A fitted model's guesses for possibly hypothetical materials (not first-principles results):

Ga3ScN4 (Pmn21)
functional: ML-r2SCAN
shear elastic modulus: 79 GPa

HoHf$_{3}$O$_{3}$N$_{3}$ (P$\bar{1}$)
functional: ML-r2SCAN
shear elastic modulus: 95 GPa

Sc$_{3}$Ti$_{2}$AlB$_{2}$O$_{13}$ (R$\bar{3}$)
functional: ML-r2SCAN
shear elastic modulus: 106 GPa

SeF$_{4}$ (P2$_{1}$2$_{1}$2$_{1}$)
functional: ML-r2SCAN
shear elastic modulus: 6.4 GPa